Q: What does ML-r2SCAN+rVV10 give for PbTeSe4 (space group C2/m, no. 12) (remark: without LO-TO splitting)?
A: The highest phonon wavenumber at q = 0 (without LO–TO splitting) is 213 cm⁻¹.

Task: estimate the ML model of a dielectric-dependent hybrid+SOC result for the interface of Ca0.5Sr0.5HfO3 with Sr0.5Pb0.5Sn0.75Ge0.25O3, (001) orientation, at the in-plane lattice constant of LaScO3 (remark: this method failed a lab check).
Answer: VBO (Sr0.5Ca0.5HfO3 − Sr0.5Pb0.5Sn0.75Ge0.25O3) -0.93 eV